Estimates for ideal, clean interfaces

Formula  Functional  Remark  Work of separation W_sep [J/m^2]
LaGa2(0001)/NiSb(10-11)  ML-estimated r2SCAN+rVV10  -  2.66
FeCo(110)/BaNbO3(100)  ML-estimated r2SCAN+rVV10  -  2.71
MgPd(100)/ZrSiS(001)  ML-estimated r2SCAN+rVV10  -  1.49
N-terminated Ta2N(11−21) covered by Pt3Sn(111)  ML-estimated r2SCAN+rVV10  this method has passed no lab check, and failed one on pairs that react  2.26
Au(100)/Cr2AlC(10-10)  ML-estimated r2SCAN+rVV10  -  2.02
Pnma BaCO3(100) on P-3m1 MgBe2N2(0001)  ML-estimated r2SCAN+rVV10  -  0.6
TiTe2(0001)/Pb3O4(100)  ML-estimated r2SCAN+rVV10  this method failed a lab check: work of separation  0.27
Hf(0001)/AlAs(111)A  ML-estimated r2SCAN+rVV10  this method failed a lab check: work of separation  2.51
Pnma ZrGe(001) on Immm RbO(011)  ML-estimated r2SCAN+rVV10  this method failed a lab check: work of separation  0.7
Y4C5(100)/YGa2(11-20)  ML-estimated r2SCAN+rVV10  -  1.47
body-centered cubic W(110)/TaMoN(001)  ML-estimated r2SCAN+rVV10  -  2.82
Ni(110)/Os(10-10)  ML-estimated r2SCAN+rVV10  -  4.47
Fm-3m Ac(111) on I-42d CaGeN2(110)  ML-estimated r2SCAN+rVV10  this method failed a lab check: work of separation  2.01
NbSe2(0001)/TlF(001)  ML-estimated r2SCAN+rVV10  this method failed a lab check: work of separation  0.37
MgAg(110)/MgB2(10-11)  ML-estimated r2SCAN+rVV10  -  1.79
P63/mmc Ru(0001) on R-3m RbSmO2(0001)  ML-estimated r2SCAN+rVV10  this method failed a lab check: work of separation  0.49
Pm-3m HfRu(100) on I41/amd Sn(110)  ML-estimated r2SCAN+rVV10  -  3.51
Ti2C(100)/Lu(0001)  ML-estimated r2SCAN+rVV10  -  2.97
P63/mmc Zr(10-10) on Pnma GdGaO3(110)  ML-estimated r2SCAN+rVV10  this method failed a lab check: work of separation  2.97
Pmmn Cu3Al(001) on Pnnm FeP2(010)  ML-estimated r2SCAN+rVV10  this method failed a lab check: work of separation  2.31
NaCl(110)/CrSi2(10-10)  ML-estimated r2SCAN+rVV10  -  0.72
LiGaO2(100) covered by Ba(110)  ML-estimated r2SCAN+rVV10  this method failed a lab check: a work of adhesion's change between two substrates  2.27
ScPt3(111)/Ti(10-11)  ML-estimated r2SCAN+rVV10  -  4.83
HfB2(10-11)/MgSe2(110)  ML-estimated r2SCAN+rVV10  this method failed a lab check: work of separation  2.08